# A fitted model's guesses for known or invented materials (not simulated directly)

Formula & Space group & Case & Functional & ΔEf [eV] \\
\hline
ScIn₂N₃ & Cm & neutral missing Sc atom (v_Sc), Sc-rich & ML-DFT-r2SCAN & 9.71 \\
La₃TaO₇ & P1̄ & neutral missing La atom (v_La), La-rich & ML-DFT-r2SCAN & 12.34 \\
Cs₁₂Te₁₁Pt₄Se₉S₆ & P1̄ & neutral missing S atom (v_S), S-rich & ML-r2SCAN+rVV10 & 1.07 \\
Cu2HfSeS2 & C2/m & neutral S vacancy, S-rich & ML-DFT-r2SCAN & 3.39 \\